At the ML-r2SCAN level, Ni<sub>3</sub>Sr (space group P6<sub>3</sub>/mmc) shows a current spin polarisation P of 32 %.